{"compound": "RaTe3", "space_group": "P-421m", "system": "(101) surface", "method": "ML-r2SCAN+rVV10", "ionization potential [eV]": 4.7}
{"compound": "Mg₅In₄Tl₄Se₁₇", "space_group": "I4̄", "system": "(100)-oriented surface", "method": "ML-r2SCAN+rVV10", "ionization potential [eV]": 6.0}
{"compound": "Mg4Sb2O9", "space_group": "P-3c1", "system": "(0001) surface", "method": "ML-DFT (r2SCAN)", "ionization potential [eV]": 5.8}
{"compound": "SrLi₆Y₂Ge₂P₆", "space_group": "P3̄m1", "system": "(011̄1)-oriented surface", "method": "ML-DFT (r2SCAN)", "ionization potential [eV]": 3.5}